Machine-learning estimates for materials that may not exist (not calculations):

SrZnOTe (space group P6_3mc, no. 186), absolute temperature 300 K
functional: ML-r2SCAN+rVV10
isotopically pure lattice thermal conductivity: 5 W/(m K)

SrTa6O16 (space group Cm, no. 8), temperature: 300
functional: ML-r2SCAN
mean lattice thermal conductivity with one isotope of each element at 300 K by the Boltzmann equation in r2SCAN: 2.5 W/(m K)

Sr3Au(TbO3)3 (space group R-3, no. 148), absolute temperature 300 K
functional: ML-r2SCAN+U
isotopically pure lattice thermal conductivity: 3.0 W/(m K)

Cs4Si2SO3F4 (space group P-1, no. 2), absolute temperature 300 K
functional: ML-r2SCAN
isotopically pure lattice thermal conductivity: 0.5 W/(m K)

Fr2GeS4 (space group R-3m), at 300 K
functional: ML-r2SCAN
isotopically pure lattice thermal conductivity: 0.6 W/(m K)

SrMnV16O36 (space group Pmm2, no. 25), absolute temperature 300 K
functional: ML-r2SCAN+U
isotopically pure lattice thermal conductivity: 3.0 W/(m K)

Be4Cd4S7O (space group Immm), temperature: 300
functional: ML-r2SCAN+rVV10
mean lattice thermal conductivity with one isotope of each element at 300 K by the Boltzmann equation in r2SCAN: 4 W/(m K)

Tl2Cu2TiTe4 (space group C222, no. 21)
functional: ML-r2SCAN+rVV10
mean lattice thermal conductivity with one isotope of each element at 300 K by the Boltzmann equation in r2SCAN: 0.4 W/(m K)

C4H6Mn2O6 (space group P2_1/c, no. 14), absolute temperature 300 K
functional: ML-r2SCAN+U
isotopically pure lattice thermal conductivity: 2.0 W/(m K)

Ag2Ga2Se3S (space group Aea2, no. 41)
functional: ML-r2SCAN
mean lattice thermal conductivity with one isotope of each element at 300 K by the Boltzmann equation in r2SCAN: 0.6 W/(m K)

LaFeTeO6 (space group P-31c, no. 163), absolute temperature 300 K
functional: ML-r2SCAN
isotopically pure lattice thermal conductivity: 6 W/(m K)

AlCrSe3 (space group Pnma, no. 62), absolute temperature 300 K
functional: ML-r2SCAN
isotopically pure lattice thermal conductivity: 13 W/(m K)

BeMo2O4 (space group Fd-3m, no. 227), absolute temperature 300 K
functional: ML-r2SCAN+U
isotopically pure lattice thermal conductivity: 30 W/(m K)

Al2Ga3P3N10 (space group Pmc2_1, no. 26), absolute temperature 300 K
functional: ML-r2SCAN
isotopically pure lattice thermal conductivity: 39 W/(m K)

InGa3HgTe3S4 (space group P1, no. 1), absolute temperature 300 K
functional: ML-r2SCAN+rVV10
isotopically pure lattice thermal conductivity: 1.6 W/(m K)

C24H34O2S2 (space group P-1, no. 2), absolute temperature 300 K
functional: ML-r2SCAN
isotopically pure lattice thermal conductivity: 1.6 W/(m K)

Rb2SmReN4 (space group C2, no. 5), temperature: 300
functional: ML-r2SCAN
mean lattice thermal conductivity with one isotope of each element at 300 K by the Boltzmann equation in r2SCAN: 1.4 W/(m K)

KYCd2Te4 (space group P-3m1), temperature: 300
functional: ML-r2SCAN+rVV10
mean lattice thermal conductivity with one isotope of each element at 300 K by the Boltzmann equation in r2SCAN: 1.8 W/(m K)

ZnP2Se6 (space group C2/c, no. 15), absolute temperature 300 K
functional: ML-r2SCAN
isotopically pure lattice thermal conductivity: 1.3 W/(m K)

BeCdGe2As4 (space group I-4, no. 82)
functional: ML-r2SCAN
mean lattice thermal conductivity with one isotope of each element at 300 K by the Boltzmann equation in r2SCAN: 14 W/(m K)

Ba4NdV3O12 (space group R-3m, no. 166), absolute temperature 300 K
functional: ML-r2SCAN+U
isotopically pure lattice thermal conductivity: 1.3 W/(m K)

AlScF6 (space group R-3, no. 148), absolute temperature 300 K
functional: ML-r2SCAN+U
isotopically pure lattice thermal conductivity: 6 W/(m K)

MnAl3V5O11 (space group C2/m, no. 12), absolute temperature 300 K
functional: ML-r2SCAN
isotopically pure lattice thermal conductivity: 20 W/(m K)

MgZrSe3 (space group C2/m), at 300 K
functional: ML-r2SCAN
isotopically pure lattice thermal conductivity: 2.3 W/(m K)